Learned estimates of DFT results (not first-principles results):

VZr2Al [Ama2] by ML-r2SCAN => lightness (L*) 79.6
Zr2CoAgC [P4/mmm] by ML-r2SCAN => lightness (L*) 74.4
SrYRh2Al4 [Amm2] by ML-r2SCAN => lightness (L*) 75.5
PdNi2Al4 [Pnma] by ML-r2SCAN => lightness (L*) 73.7
La12Nb3HgGe3Se7 [P2/m] by ML-r²SCAN+rVV10 => lightness (L*) 67.0
RbW3Rh3 [P6122] by ML-r²SCAN+rVV10 => lightness (L*) 76.7
SrScPt2Sn [I-4m2] by ML-r2SCAN => lightness (L*) 70.9
GdTcC2 [Amm2] by ML-r2SCAN => lightness (L*) 72.5
NaPbBi2 [Cmm2] by ML-r2SCAN => lightness (L*) 86.5
La4Si8Sn2GeRh4 [P21/m] by ML-r2SCAN => lightness (L*) 76.8
Cu9Se8 [R3m] by ML-r²SCAN+rVV10 => lightness (L*) 56.5
NbMnRhAl [F-43m] by ML-r2SCAN => lightness (L*) 81.9
Ni2W7Zn3 [I4/mmm] by ML-r2SCAN => lightness (L*) 79.7
Ca2AlAg5B3W4 [P-3m1] by ML-r2SCAN => lightness (L*) 79.0
Sc13Co4AgPt4 [P-6m2] by ML-r2SCAN => lightness (L*) 77.7
Ga6MnAu2 [P-62m] by ML-r2SCAN => lightness (L*) 87.3
CaCo4Zn8 [I4/mmm] by ML-r2SCAN => lightness (L*) 78.4
Ba12Zn12Sn8Pd3Ru [P4/nmm] by ML-r2SCAN => lightness (L*) 76.4
LiTi5Sb3 [P63/mcm] by ML-r²SCAN+rVV10 => lightness (L*) 73.9
Hf5C4O [I4/m] by ML-r2SCAN => lightness (L*) 57.6
Nb3IrS6 [R-3] by ML-r2SCAN => lightness (L*) 66.7
Ti4Mo3Rh [Pmmm] by ML-r2SCAN => lightness (L*) 79.8
Hf2ZnYb [Amm2] by ML-r2SCAN => lightness (L*) 77.6
ScRhPd [I4/m] by ML-r2SCAN => lightness (L*) 78.3